Estimates for ideal, clean interfaces

surrogate r2SCAN+rVV10 gives hcp Er(0001) with a cubic V3Si(100) overlayer an ideal work of separation of 3.33 J/m2. surrogate r2SCAN+rVV10 predicts that rhombohedral Ga2O3(01-12) with a body-centered tetragonal In(001) overlayer (remark: this method failed a lab check: work of separation) has an ideal work of separation of 0.87 J/m2. surrogate r2SCAN+rVV10 gives Pm-3n W(111) on P-3m1 CaMg2Bi2(0001) (remark: this method failed a lab check: work of separation) an ideal work of separation of 2.6 J/m2. surrogate r2SCAN+rVV10 predicts that rhombohedral TlSbTe2(0001) with a rhombohedral InF3(10-11) overlayer has an ideal work of separation of 0.53 J/m2. surrogate r2SCAN+rVV10 predicts that I41md NbP(101) on I41/amd Mo2N(001) has an ideal work of separation of 3.44 J/m2. surrogate r2SCAN+rVV10 predicts that wurtzite CuI(10-10) with a tetragonal Co2B(101) overlayer (remark: this method failed a lab check: work of separation) has an ideal work of separation of 1.61 J/m2. surrogate r2SCAN+rVV10 predicts that matlockite-type PbBrF(001) with a rhombohedral MgPdF6(0001) overlayer has an ideal work of separation of 0.33 J/m2. surrogate r2SCAN+rVV10 predicts that tetragonal Ba2CaWO6(110) with a rock-salt LiF(100) overlayer has an ideal work of separation of 0.6 J/m2. surrogate r2SCAN+rVV10 gives orthorhombic Ru5Si3(010) with a cubic Fe4N(100) overlayer an ideal work of separation of 4.76 J/m2. surrogate r2SCAN+rVV10 predicts that P63/mcm Hf5Ge3(10-10) on Cmcm Sr2Ta2O7(010) (remark: this method failed a lab check: work of separation) has an ideal work of separation of 2.09 J/m2. surrogate r2SCAN+rVV10 gives P3121 IrGe4(0001) on I4/mmm MoSi2(001) an ideal work of separation of 2.56 J/m2. surrogate r2SCAN+rVV10 predicts that tetragonal La2Pd2O5(110) with a trigonal SrSb2O6(11-20) overlayer has an ideal work of separation of 1.57 J/m2. surrogate r2SCAN+rVV10 gives cubic LuMg(110) with a cubic LaRh2(111) overlayer an ideal work of separation of 2.62 J/m2. surrogate r2SCAN+rVV10 predicts that α-Ti3AlC2(0001) with a cubic TiW(111) [bcc (111)] overlayer has an ideal work of separation of 4.26 J/m2. surrogate r2SCAN+rVV10 gives cubic BaF2(110) with a rhombohedral KYS2(10-14) overlayer an ideal work of separation of 0.78 J/m2. surrogate r2SCAN+rVV10 gives fcc Al(111) with a cubic YPt3(100) overlayer an ideal work of separation of 4.46 J/m2. surrogate r2SCAN+rVV10 predicts that fcc Cu(111) with a hexagonal LiPd(0001) overlayer has an ideal work of separation of 3.03 J/m2. surrogate r2SCAN+rVV10 predicts that orthorhombic La2TiO5(001) with a tetragonal MnAl(201) overlayer (remark: this method failed a lab check: work of separation) has an ideal work of separation of 1.58 J/m2. surrogate r2SCAN+rVV10 gives orthorhombic GeSe(100) with a hexagonal Ti5Si3(10-11) overlayer (remark: this method failed a lab check: work of separation) an ideal work of separation of 2.38 J/m2. surrogate r2SCAN+rVV10 predicts that Mg(0001) in contact with BaF2(111) (fluorite type) (remark: this method failed a lab check: a work of adhesion's change between two substrates) has an ideal work of separation of 0.38 J/m2. surrogate r2SCAN+rVV10 gives rhombohedral La4Ti3O12(0001) with a cubic HfRu(110) overlayer (remark: this method failed a lab check: work of separation) an ideal work of separation of 1.43 J/m2. surrogate r2SCAN+rVV10 gives cubic HfO2(111) with a cubic PbS(100) overlayer an ideal work of separation of 0.54 J/m2. surrogate r2SCAN+rVV10 predicts that I4/mmm SrGa4(101) on P63/mmc Mo2GaC(0001) has an ideal work of separation of 3.67 J/m2. surrogate r2SCAN+rVV10 predicts that F-43m CdSe(100) on P212121 As2O5(100) has an ideal work of separation of 1.32 J/m2. surrogate r2SCAN+rVV10 predicts that P6/mmm YCo5(10-10) on P21/c La2SiO5(10-1) (remark: this method failed a lab check: work of separation) has an ideal work of separation of 1.29 J/m2. surrogate r2SCAN+rVV10 gives hexagonal Ru(10-10) with an orthorhombic Pd2B(101) overlayer an ideal work of separation of 4.2 J/m2. surrogate r2SCAN+rVV10 gives trigonal CaMg2N2(10-11) with a hexagonal VB2(10-11) overlayer (remark: this method failed a lab check: work of separation) an ideal work of separation of 1.05 J/m2. surrogate r2SCAN+rVV10 predicts that orthorhombic SrCO3(101) with an α-CdP2(010) overlayer has an ideal work of separation of 0.58 J/m2. surrogate r2SCAN+rVV10 predicts that chalcopyrite-type CuPN2(110) with a rhombohedral CsGeI3(11-20) overlayer has an ideal work of separation of 0.41 J/m2. surrogate r2SCAN+rVV10 predicts that V(110) in contact with HfSi(111) (FeB type) (remark: this method has passed no lab check, and failed one on pairs that react) has an ideal work of separation of 4.13 J/m2. surrogate r2SCAN+rVV10 predicts that Im-3m Fe(100) on I41/amd YSi2(101) has an ideal work of separation of 4.12 J/m2. surrogate r2SCAN+rVV10 predicts that tetragonal YB4(110) with a hexagonal MoC(10-10) overlayer has an ideal work of separation of 4.01 J/m2.